Estimated by a model fitted to DFT

When OsAl$_{2}$(001) (I4/mmm) deposited on CdTe(100) (F$\bar{4}$3m) is calculated with ML-predicted r2SCAN+rVV10, the work of separation is 1.11 J/m².
We ran ML-predicted r2SCAN+rVV10 on YSe(100) (Fm$\bar{3}$m) deposited on AlInP$_{2}$(001) (P$\bar{4}$m2) [zincblende (100)] (remark: this method failed a lab check: work of separation) and found that its work of separation is 1.12 J/m².
We ran ML-predicted r2SCAN+rVV10 on P-31c Ti6O(0001) on C2/m Y2Si2O7(010) (remark: this method failed a lab check: work of separation) and found that its work of separation is 1.78 J/m².
We ran ML-predicted r2SCAN+rVV10 on Ta$_{2}$N(11$\bar{2}$$\bar{1}$) (P$\bar{3}$1m) deposited on YGe(111) (Cmcm) and found that its work of separation is 2.83 J/m².
We ran ML-predicted r2SCAN+rVV10 on Li$_{2}$Te(111) (Fm$\bar{3}$m) deposited on Mg$_{2}$Ge(111) (Fm$\bar{3}$m) and found that its work of separation is 1 J/m².
We ran ML-predicted r2SCAN+rVV10 on R-3m PdCoO2(01-12) on P63/mmc MnBi(10-10) and found that its work of separation is 1.77 J/m².
We ran ML-predicted r2SCAN+rVV10 on Pmc21 ScAlN2(110) [wurtzite (10-10)] on F-43m NdPdBi(110) and found that its work of separation is 1.87 J/m².
When TiTc(100) (Pm$\bar{3}$m) deposited on TiSi$_{2}$(010) (Cmcm) is calculated with ML-predicted r2SCAN+rVV10, the work of separation is 5.22 J/m².
We ran ML-predicted r2SCAN+rVV10 on MoSi$_{2}$(001) (I4/mmm) deposited on LaCuOSe(101) (P4/nmm) (remark: this method failed a lab check: work of separation) and found that its work of separation is 1.4 J/m².
We ran ML-predicted r2SCAN+rVV10 on P63/mmc CuS(0001) on R-3c CaCO3(0001) (remark: this method failed a lab check: work of separation) and found that its work of separation is 0.57 J/m².
When Al(001) bonded to YB$_{6}$(111) (calcium hexaboride type) is calculated with ML-predicted r2SCAN+rVV10 (remark: this method has passed no lab check, and failed one on pairs that react), the work of separation is 1.63 J/m².
When TiIr$_{3}$(111) (Pm$\bar{3}$m) deposited on BaMoO$_{3}$(111) (Pm$\bar{3}$m) is calculated with ML-predicted r2SCAN+rVV10, the work of separation is 4.12 J/m².
When P-3m1 AgScSe2(10-12) on R-3m CaGa2As2(10-14) is calculated with ML-predicted r2SCAN+rVV10, the work of separation is 1.11 J/m².
We ran ML-predicted r2SCAN+rVV10 on ZrRh$_{3}$(110) (Pm$\bar{3}$m) deposited on YGe(001) (Cmcm) and found that its work of separation is 3.87 J/m².
When LaRu$_{2}$(111) (Fd$\bar{3}$m) deposited on SnO$_{2}$(110) (P4$_{2}$/mnm) is calculated with ML-predicted r2SCAN+rVV10 (remark: this method failed a lab check: work of separation), the work of separation is 2.36 J/m².
We ran ML-predicted r2SCAN+rVV10 on Pm-3m TbHg(110) on Pm-3n Nb3Sn(110) and found that its work of separation is 3.08 J/m².
When AlPO$_{4}$(0001) (P3$_{1}$21) deposited on SeO$_{2}$(100) (P4$_{2}$/mbc) is calculated with ML-predicted r2SCAN+rVV10, the work of separation is 0.87 J/m².
When CoAl(111) (Pm$\bar{3}$m) deposited on Zr$_{5}$Te$_{6}$(10$\bar{1}$0) (P$\bar{3}$m1) is calculated with ML-predicted r2SCAN+rVV10, the work of separation is 3.34 J/m².
When LaNi$_{2}$(111) (Fd$\bar{3}$m) deposited on Ta(111) (Im$\bar{3}$m) is calculated with ML-predicted r2SCAN+rVV10, the work of separation is 3.42 J/m².
When P63/mmc AuSn(10-11) on Pm-3m SrZrO3(110) is calculated with ML-predicted r2SCAN+rVV10 (remark: this method failed a lab check: work of separation), the work of separation is 0.88 J/m².
We ran ML-predicted r2SCAN+rVV10 on NbO(100) (Pm$\bar{3}$m) deposited on Cu$_{3}$Al(001) (Pmmn) and found that its work of separation is 3.15 J/m².
We ran ML-predicted r2SCAN+rVV10 on PtSi(101) (Pnma) deposited on TaO$_{2}$(110) (P4$_{2}$/mnm) and found that its work of separation is 1.42 J/m².
We ran ML-predicted r2SCAN+rVV10 on P42/mnm RuO2(110) on Pm-3m PaIr3(110) and found that its work of separation is 3.19 J/m².
We ran ML-predicted r2SCAN+rVV10 on LuMg(100) (Pm$\bar{3}$m) deposited on SrTiN$_{2}$(001) (P4/nmm) (remark: this method failed a lab check: work of separation) and found that its work of separation is 2.22 J/m².